# Values estimated by a neural network (not calculations)

Task: estimate the ML-r2SCAN with HSE06's shift result for amorphous Ti63La20Nb17 oxide (remark: a learned potential made the glass; this method failed a lab check).
Answer: predicted Eg (Tauc) 4.19 eV

Q: What does ML-r2SCAN with HSE06's shift give for amorphous Ge36S57Te7 (remark: a learned potential made the glass; this method failed a lab check)?
A: The predicted Eg (Tauc) is 1.72 eV.

Q: What does ML-r2SCAN with HSE06's shift give for Te61Sr20Ga19 glass (remark: a learned potential made the glass; this method failed a lab check)?
A: The predicted Eg (Tauc) is 1.24 eV.

Task: estimate the ML-r2SCAN with HSE06's shift result for HfO2-SiO2-ZrO2 glass (molar ratio 58:24:18) (remark: a learned potential made the glass; this method failed a lab check).
Answer: predicted Eg (Tauc) 5.51 eV

Q: What does ML-r2SCAN with HSE06's shift give for Te78In13Sb9 glass (remark: a learned potential made the glass; this method failed a lab check)?
A: The predicted Eg (Tauc) is 0.63 eV.

Task: estimate the ML-r2SCAN with HSE06's shift result for amorphous Nb98Si2 oxide (remark: a learned potential made the glass; this method failed a lab check).
Answer: predicted Eg (Tauc) 4.14 eV

Q: What does ML-r2SCAN with HSE06's shift give for Se41Ge33Sb15In11 glass (remark: a learned potential made the glass; this method failed a lab check)?
A: The predicted Eg (Tauc) is 0.52 eV.

Q: What does ML-r2SCAN with HSE06's shift give for TeO2-doped SiO2 glass (17 mol% TeO2) (remark: a learned potential made the glass; this method failed a lab check)?
A: The predicted Eg (Tauc) is 4.60 eV.

Task: estimate the ML-r2SCAN with HSE06's shift result for CaO-ZrO2 glass (molar ratio 61:39) (remark: a learned potential made the glass; this method failed a lab check).
Answer: predicted Eg (Tauc) 5.20 eV

Q: What does ML-r2SCAN with HSE06's shift give for amorphous Bi62Si29Zr9 oxide (remark: a learned potential made the glass; this method failed a lab check)?
A: The predicted Eg (Tauc) is 3.73 eV.

Task: estimate the ML-r2SCAN with HSE06's shift result for amorphous Si59Mg41 oxynitride with 25% N (remark: a learned potential made the glass; this method failed a lab check).
Answer: predicted Eg (Tauc) 5.31 eV

Q: What does ML-r2SCAN with HSE06's shift give for SrO0.17N0.56 glass (remark: a learned potential made the glass; this method failed a lab check)?
A: The predicted Eg (Tauc) is 2.09 eV.